Machine-learning estimates for materials that may not exist:

formula & space group & system & functional & remark & result \\
\hline
Pm-3m ScRh3(100) on P42/mnm ZnF2(100) & - & - & ML-r²SCAN+rVV10 with HSE06 band edges & this method failed a lab check & barrier height Φ$_{Bn}$ 1.2 eV \\
Y2Rh4ZnGa3 & P-4m2 & - & ML-r²SCAN & - & estimated bandgap 0.0 eV \\
Ca$_4$TiO$_6$ (calcium titanium oxide) & R$\bar{3}$c & - & ML-PBEsol+U & - & ε$_∞$ 4.5 \\
Zr$_3$Pt$_3$Sb$_4$ (zirconium platinum antimonide) & I$\bar{4}$3d & chromium at the platinum position & an ML model of the study of a defect (r²SCAN, against HSE06's band edges) & further charges may be stable & defect formation energy for a midgap Fermi level, minimized over the allowed atomic chemical potentials 1.8 eV \\
BaPuThNb$_2$GeO$_{12}$ & P1 & - & ML-r²SCAN & - & incompressibility 117 GPa \\
TaMo2MnC2 & Pc & - & ML-r²SCAN & - & estimated bandgap 0.0 eV \\
a-Nb$_2$O$_5$–Ga$_2$O$_3$–TiO$_2$ (50 mol% Nb$_2$O$_5$, 38.7 mol% Ga$_2$O$_3$, 11.3 mol% TiO$_2$) & - & - & ML-r²SCAN+rVV10 & a learned potential made the glass & mass density ρ$_m$ 4.5 g/cm3 \\
(010) SrAsF$_5$ surface & Pbcm & - & ML-r²SCAN+rVV10 & - & valence band maximum below the vacuum level 7.6 eV \\